{"compound": "Na3Sr2Al2SbO9", "space_group": "C2/m", "method": "ML-PBE0", "magnetic moment per atom [μB per atom]": 0.000}
{"compound": "Ti2NbCo", "space_group": "P4/mmm", "method": "ML-r2SCAN", "total DOS at the Fermi energy calculated with SOC [per eV per atom]": 0.86}
{"compound": "La3Mg9Al3TcN7", "space_group": "Cmmm", "method": "ML-r2SCAN", "density of electronic states at εF [per eV per atom]": 0.163}
{"compound": "Cd4Bi2IrO10", "space_group": "R-3", "method": "ML-r2SCAN", "predicted change in band gap per unit volumetric strain [eV]": 1.67}